ML estimates for real and hypothetical materials.

[ML-r2SCAN] Hf10Ti3Nb2Fe4Mo5 (P-4, No. 81): predicted band gap = 0.00 eV
[ML-HSE06 + SOC] Al0.25Ga0.75As0.375P0.625/Al0.4375Ga0.5625As0.75P0.25 heterostructure grown on GaAs0.3125P0.6875(001) (remark: this method failed a lab check): electron barrier from the first layer into the second = -0.09 eV
[ML-r2SCAN with HSE06 band edges] SrCaSi (Pnma, No. 62), substitutional Li impurity at the Ca site (Li(Ca)), in the growth environment that most promotes this defect (remark: further charges may be stable): formation energy with Fermi level in mid gap = 0.45 eV
[an ML model of the study of a defect (r2SCAN+rVV10, against HSE06's band edges)] Cd7ZnTe8 (F-43m), interstitial H (remark: further charges may be stable): defect's formation energy in mid-gap, under the growth that favours it = 1.92 eV
[ML-r2SCAN] Bi2ZnF8 (C2/m, No. 12): bulk modulus = 70 GPa
[ML-HSE06] Fr4TePbAu2O9 (I41/a), interstitial Au (remark: further charges may be stable): transition level above valence band (+1/0) = 1.94 eV
[ML-r2SCAN] Tl2BiSbTe4 (R3, No. 146): bulk modulus = 24.0 GPa
[ML-r2SCAN, quasi-harmonic to first order] Sc23AgRu9 (P4/mmm, No. 123): mean linear thermal expansion at 300 K by r2SCAN = 9.4 10⁻⁶/K
[ML-r2SCAN] NaLiBi2S4 (Cm, No. 8), temperature: 300: mean lattice thermal conductivity with one isotope of each element at 300 K by the Boltzmann equation in r2SCAN = 1.11 W/(m K)
[ML-HSE06 + SOC] InP/Al0.0625Ga0.9375As on GaAs(001) (remark: this method failed a lab check): hole barrier from the first layer into the second = -0.25 eV
[ML-r2SCAN] SrBiO(SbO4) (P-1): static dielectric constant = 12.3
[ML-r2SCAN] LiSc3AlGaS8 (P2/m, No. 10): electronic permittivity = 6.15
[ML-r2SCAN] Sr6In6NiGe4I (P3): bulk modulus = 41.5 GPa
[ML-r2SCAN+rVV10] amorphous Hf-Mg-O-N (cation ratio Hf:Mg = 97:3, N/(N+O) = 0.17) (remark: a learned potential made the glass): density = 9.63 g/cm³
[ML-r2SCAN] Mo2InZn3 (P6_3/mmc, No. 194), (11-20) face: work function = 4.42 eV
[ML-r2SCAN+D3] amorphous Si69Se31 (remark: a learned potential made the glass): predicted gap without tail states = 1.70 eV
[ML-HSE06] La2Zr2O7 (C2/m, No. 12), substitutional N impurity at the O site (N(O)) (remark: further charges may be stable): transition level above valence band (0/-1) = 2.14 eV
[ML-r2SCAN+rVV10] monolayer BiOBr on Sn(101): unrelaxed work of separation = 0.26 J/m²
[ML-r2SCAN with HSE06 band edges] interface between ZrGa2 and ZnO(000-1) (remark: this method failed a lab check): electron barrier = 0.14 eV
[ML-r2SCAN+rVV10 with HSE06 band edges] monolayer ZrSe2 on Cu(100) (remark: this method failed a lab check): electron barrier = 0.25 eV
[ML-r2SCAN+rVV10 with HSE06 band edges] Ag(111) on BaO-ended BaZrO3(001) (cubic perovskite structure): electron barrier = 2.46 eV
[ML-r2SCAN+rVV10] LiBeTiWO6 (R3): bulk modulus = 191 GPa
[ML-r2SCAN] Sr2MgGe2C2 (P2_1/m, No. 11), (11-1) face: surface energy = 0.66 J/m²
[ML-r2SCAN] TaCo2Ru (P4/mmm, No. 123): formation energy = -0.12 eV per atom